Estimated by a model fitted to DFT

{"formula": "trigonal MgI2(0001) with a monoclinic Ni3Sn4(100) overlayer", "xc": "surrogate r²SCAN+rVV10", "remark": "this method failed a lab check: work of separation", "ideal work of separation [J/m²]": 0.47}
{"formula": "cubic RuSi(100) with a cubic SrTe(100) overlayer", "xc": "surrogate r²SCAN+rVV10", "ideal work of separation [J/m²]": 1.48}
{"formula": "rhombohedral KLaTe2(01-12) with a hexagonal BeO(11-20) overlayer", "xc": "surrogate r²SCAN+rVV10", "ideal work of separation [J/m²]": 0.27}
{"formula": "hexagonal BaAgSb(0001) with a hexagonal Ti2InN(0001) overlayer", "xc": "surrogate r²SCAN+rVV10", "remark": "this method failed a lab check: work of separation", "ideal work of separation [J/m²]": 0.66}
{"formula": "oP10-CrB4(101) with a fcc Co(100) overlayer", "xc": "surrogate r²SCAN+rVV10", "ideal work of separation [J/m²]": 4.28}
{"formula": "rock-salt NiO(100) with a cubic FeNi3(110) overlayer", "xc": "surrogate r²SCAN+rVV10", "remark": "this method failed a lab check: work of separation", "ideal work of separation [J/m²]": 1.16}
{"formula": "C15 LuIr2(111) with a L12 VIr3(111) overlayer", "xc": "surrogate r²SCAN+rVV10", "ideal work of separation [J/m²]": 5.03}
{"formula": "rhombohedral RbTbS2(10-11) with a tetragonal TiGa3(001) overlayer", "xc": "surrogate r²SCAN+rVV10", "remark": "this method failed a lab check: work of separation", "ideal work of separation [J/m²]": 0.84}
{"formula": "Im-3m Ta(111) on P63/mmc Ru(0001)", "xc": "surrogate r²SCAN+rVV10", "ideal work of separation [J/m²]": 5.07}
{"formula": "Cu(001)–LiYF4(101) interface", "xc": "surrogate r²SCAN+rVV10", "remark": "this method failed a lab check: a work of adhesion's change between two substrates", "ideal work of separation [J/m²]": 0.48}
{"formula": "cubic Sr3SnO(100) with a tetragonal W2B(001) overlayer", "xc": "surrogate r²SCAN+rVV10", "ideal work of separation [J/m²]": 2.3}
{"formula": "rhombohedral KLaO2(10-14) with a tetragonal SrMoO4(112) overlayer", "xc": "surrogate r²SCAN+rVV10", "ideal work of separation [J/m²]": 0.77}
{"formula": "Fm-3m Au(100) on Pm-3m TiRe(110)", "xc": "surrogate r²SCAN+rVV10", "ideal work of separation [J/m²]": 4.09}
{"formula": "tetragonal Sn(110) with a tetragonal Nb5Ge3(110) overlayer", "xc": "surrogate r²SCAN+rVV10", "ideal work of separation [J/m²]": 2.62}
{"formula": "Fm-3m AgBr(110) on R-3m NaInSe2(10-14)", "xc": "surrogate r²SCAN+rVV10", "ideal work of separation [J/m²]": 0.6}
{"formula": "Pm-3m TbHg(111) on Cmcm InBr(110)", "xc": "surrogate r²SCAN+rVV10", "remark": "this method failed a lab check: work of separation", "ideal work of separation [J/m²]": 2.15}